Estimates, from a fitted model

For each compound: ML-estimated thermal conductivity [W/(m K)]; ML-estimated bulk modulus [GPa]; ML-estimated formation energy [eV/atom]
KTlTe 0.62 16 -0.69
KTbSc2Se5 1.40 46 -1.92
Zr0.91Y0.09O1.926 3.21 180 -3.80
Ta1.07Se1.9S0.1 2.94 51 -0.91
MgZn7Se8 4.80 62 -0.94
MoH6CN3BrO3 1.64 16 -0.73
KRb3B4O8 1.62 35 -2.53
Li2YTbF8 3.89 80 -4.04
TaI5 0.69 11 -0.47
TiO1.98F0.02 (Pa-3) 5.7 220 -3.26
Ge0.9Si0.1O2 8.0 63 -2.06
MgSe0.9S0.1 2.57 64 -1.54
LaY2As3 2.62 80 -1.67
ErRh2As2 14.7 140 -0.92
K3CsO2 1.39 28 -1.27
CeBiSe2O 0.82 71 -1.80
Cu0.88Ag0.1In0.94Na0.06Te2 1.95 40 -0.33
CuLiSe 2.00 57 -0.80
CrMg2Bi2 (P-3m1) 1.92 43 -0.21
RbPb2Cl5 0.472 19 -1.50
Li3NaSn2O6 3.21 90 -2.10
LaSbMo2Se2O5 2.22 77 -1.96
Be0.03Hg0.97Te 1.29 43 -0.16
SrCd2Bi2 1.27 39 -0.42